Estimates, from a fitted model

Columns: ML-estimated C_11 [GPa]; ML-estimated formation enthalpy [eV per atom]
Mn<sub>2.43</sub>Pb<sub>0.0658</sub>Fe<sub>0.4042</sub>Ca<sub>0.12</sub>Al<sub>1.98</sub>Si<sub>3</sub>O<sub>12</sub>: 300 -2.92
Mo<sub>3</sub>Sb<sub>5.8</sub>O<sub>1.2</sub>: 190 -0.37
intermetallic AlCoRe<sub>2</sub>: 350 -0.27
scandium bromide (ScBr) (Pm-3m, No. 221): 74 -1.45
Ru0.05Pd0.95: 240 0.03
SnSeO: 130 -1.07
intermetallic V<sub>0.9</sub>Cr<sub>0.1</sub>: 260 -0.03
intermetallic Pt<sub>0.8</sub>Yb<sub>0.2</sub>: 280 -0.64
ErK₃O₃: 90 -2.36
Zn0.74Fe0.18Mn0.012Mg0.068Al2O4: 290 -3.06
S<sub>54</sub>Co<sub>23</sub>Ga<sub>23</sub>: 140 -0.73
CrIrNi (Fm-3m): 340 -0.10
V<sub>3</sub>Sb<sub>5.82</sub>Te<sub>1.18</sub> (Im-3m, No. 229): 130 -0.23
dysprosium zirconium oxide (Dy<sub>2</sub>Zr<sub>2</sub>O<sub>7</sub>): 310 -3.83
Ge<sub>0.9</sub>Si<sub>0.1</sub>O<sub>2</sub>: 100 -2.06
Mo0.78V0.22: 430 -0.10
Sr4Sb2O: 90 -1.72
KNaO<sub>4</sub>Te: 80 -1.67
Fe2B2CN: 470 -0.31
Pd₂CdZr: 160 -0.65
Co0.93Ni0.07: 270 0.00
RbCoAg2P2O8: 120 -1.91
HoFe2B2C: 320 -0.46
RbYb<sub>2</sub>Br<sub>6</sub>Cl: 34 -2.14